Machine-learning estimates, not calculations

polar orthorhombic HfO2, Fe on Hf's site next to P on Hf's site by surrogate HSE06 (remark: shallow levels aren't counted) => ε(0/-1) above the valence band maximum 3.1 eV
4H-SiC, Sc on Si's site next to interstitial N by surrogate HSE06 => binding energy at E_F = the valence band's top 1.35 eV
alpha-Al2O3 in R-3c, Cl on O's site next to interstitial N by ML-estimated HSE06 => equilibrium binding energy at mid-gap 0.72 eV
α-quartz SiO2, nearest-neighbor pair of Cd substituting for Si and B replacing a Si atom by estimated HSE06 (remark: shallow levels aren't counted) => energy of the -2/-3 transition above the valence band top 4.69 eV
TiO2, substitutional Te on the O sublattice diffusing with a O vacancy [+2], anatase by ML-estimated r2SCAN => energy barrier for diffusion (excluding formation) 2.43 eV